# Approximate values from a learned model for materials that may not exist (not calculations)

Formula, Functional, Remark, Formation energy [eV/atom]
"glassy MgO–SiO2–Al2O3–Ta2O5 (66.3 mol% MgO, 21.3 mol% SiO2, 7.9 mol% Al2O3, 4.5 mol% Ta2O5)", ML-r2SCAN meta-GGA, a learned potential made the glass, -2.95
glassy Ge22Si20Se48S10 (at.%), ML-r2SCAN+D3, a learned potential made the glass, -0.28
glassy Eu23Sb17Te18Se42 (at.%), ML-r2SCAN+D3, a learned potential made the glass, -0.71
amorphous Sb18Ge18Te52Se12, ML-r2SCAN+D3, a learned potential made the glass, 0.00
"glassy SiO2–Y2O3–SrO (66.3 mol% SiO2, 12.4 mol% Y2O3, 21.3 mol% SrO)", ML-r2SCAN meta-GGA, a learned potential made the glass, -3.22
glassy Si5Sb55Se40 (at.%), ML-r2SCAN+D3, a learned potential made the glass, -0.10
glassy Si17Te7Se76 (at.%), ML-r2SCAN+D3, a learned potential made the glass, -0.17
"glassy MgO–SiO2–Ta2O5–SrO (51.3 mol% MgO, 43.1 mol% SiO2, 2.6 mol% Ta2O5, 3.1 mol% SrO)", ML-r2SCAN meta-GGA, a learned potential made the glass, -2.95
amorphous Sb31Se36S33, ML-r2SCAN+D3, a learned potential made the glass, -0.11
glassy Ge31Si19Sb14Te36 (at.%), ML-r2SCAN+D3, a learned potential made the glass, 0.07
amorphous Sb93Ta7 oxide, ML-r2SCAN meta-GGA, a learned potential made the glass, -1.83
glassy Si0.48Sc0.48Al0.04O1.18N0.37, ML-r2SCAN meta-GGA, a learned potential made the glass, -2.79